Predictions of a model fitted to DFT for real and hypothetical materials (not calculations).

When Cl dissolved in Ta at 450 K is calculated with ML-r²SCAN, the Gibbs free energy of grain boundary segregation is -1.93 eV.

When the VSe2/1L-h-BN junction is calculated with ML-r²SCAN+rVV10 with HSE06 band edges (remark: this method failed a lab check), the Schottky barrier to the conduction band is 3.90 eV.

When Bi3CrO6 [No. 148] is calculated with ML-r²SCAN, the static k value is 33.0.

When Pnma YCuS2(100) on Pca21 CoAsS(010) is calculated with ML-r²SCAN+rVV10 with HSE06 band edges, the valence band offset ΔEv (positive if lower in the substrate) is -0.13 eV.

We ran ML-r²SCAN with HSE06 band edges on N on O's site in Sr4AlTaO8 [P21/c] (in the growth that favours it most) (remark: further charges may be stable) and found that its midgap formation energy is 1.22 eV.

We ran ML-r²SCAN with HSE06's shift on a-Hf34.8Lu3.1Al1.2O30.4N30.4 (remark: a learned potential made the glass; this method failed a lab check) and found that its estimated optical gap E_opt from Tauc extrapolation is 3.23 eV.

When a-Ta14.8Si9.7Mg9.7Al4.7O36.6N24.4 is calculated with an ML model of a learned potential, the density (d) is 5.42 g cm⁻³.

We ran ML-r²SCAN on LaCaFGe2 [No. 129] and found that its estimated energy band gap is 0.00 eV.

We ran ML-r²SCAN on CrPd3Co2 [No. 65] and found that its plasma frequency ωp is 3.98 eV.

When GdCuS2 [No. 14] is calculated with ML-r²SCAN, the me* is 0.68 m0.

We ran ML-HSE06 on a learned potential's paths on Sr migration by the interstitial mechanism in SrAl2O4 [P21] (charge: 2, path: the easiest) and found that its activation energy for migration is 1.24 eV.

We ran ML-r²SCAN on a (1 1 1)-oriented NbMg2Bi surface [No. 131] and found that its electron work function is 3.70 eV.